{"compound": "V₂CSe₂", "space_group": "R3̄m", "method": "ML-r²SCAN+rVV10", "CIELAB lightness L*": 74.2}
{"compound": "Zr₅Ge₃O", "space_group": "P6₃/mcm", "method": "ML-DFT (r2SCAN)", "CIELAB lightness L*": 73.9}
{"compound": "ZnIn₃Sn", "space_group": "P2₁/c", "method": "ML-DFT (r2SCAN)", "CIELAB lightness L*": 94.0}
{"compound": "Ba2Sr2Sn6Bi3As3", "space_group": "Pmmm", "method": "ML-r²SCAN+rVV10", "CIELAB lightness L*": 79.2}
{"compound": "CsLiIn₄SnAu", "space_group": "Amm2", "method": "ML-r²SCAN+rVV10", "CIELAB lightness L*": 82.4}
{"compound": "Ti₂AsPS₂", "space_group": "Imm2", "method": "ML-DFT (r2SCAN)", "CIELAB lightness L*": 74.6}
{"compound": "Nb₆Al", "space_group": "P4/nbm", "method": "ML-DFT (r2SCAN)", "CIELAB lightness L*": 82.4}
{"compound": "Er₂Mn₃In₅", "space_group": "P4/mnc", "method": "ML-DFT (r2SCAN)", "CIELAB lightness L*": 78.6}
{"compound": "SrZnPt₂Ge₂", "space_group": "P3̄m1", "method": "ML-DFT (r2SCAN)", "CIELAB lightness L*": 79.1}
{"compound": "CuPd₈In₂", "space_group": "C2/m", "method": "ML-DFT (r2SCAN)", "CIELAB lightness L*": 81.6}
{"compound": "GdAl₁₄P₇Pd₅₇", "space_group": "C2/m", "method": "ML-DFT (r2SCAN)", "CIELAB lightness L*": 79.4}
{"compound": "ordered VW₁.₅Mo₀.₅", "space_group": "C2/m", "method": "ML-DFT (r2SCAN)", "CIELAB lightness L*": 79.7}
{"compound": "PbIr2Ge", "space_group": "Cmcm", "method": "ML-DFT (r2SCAN)", "CIELAB lightness L*": 77.2}
{"compound": "ZrNiSi₂", "space_group": "Cmcm", "method": "ML-DFT (r2SCAN)", "CIELAB lightness L*": 78.1}
{"compound": "Ni₂SnTe₅S₂", "space_group": "Pmmm", "method": "ML-DFT (r2SCAN)", "CIELAB lightness L*": 77.9}
{"compound": "BaLaV₂Ge₂", "space_group": "P4mm", "method": "ML-DFT (r2SCAN)", "CIELAB lightness L*": 73.3}